# Output of a DFT surrogate for materials that may not exist (not calculations)

Within ML-r2SCAN shifted to the HSE06 gap, Cs2F6LiSc (Fm-3m, No. 225) is found to have an Abbe number V_d of 92.

MgPbSe2 (Pmn21) was studied in ML-r2SCAN+rVV10 shifted to the HSE06 gap, where its Abbe number V_d equals 6.4.

Na3PSiO4(CO3) (P21/m) was studied in ML-r2SCAN+U shifted to the HSE06 gap, where its Abbe number V_d equals 72.

Within ML-r2SCAN+rVV10 shifted to the HSE06 gap, Cs8RbBAs2S11 (Pmmn) is found to have an Abbe number V_d of 14.7.

CrIn2O3 (C2/c, No. 15) was studied in ML-r2SCAN+U shifted to the HSE06 gap, where its Abbe number V_d equals 7.1.

Within ML-r2SCAN shifted to the HSE06 gap, BaBiGaO4 (P21/m, No. 11) is found to have an Abbe number V_d of 25.1.

As3Bi2Lu3O15 (Immm, No. 71) was studied in ML-r2SCAN shifted to the HSE06 gap, where its Abbe number V_d equals 34.0.

Within ML-r2SCAN shifted to the HSE06 gap, B5KO9Sr (P21/c, No. 14) is found to have an Abbe number V_d of 80.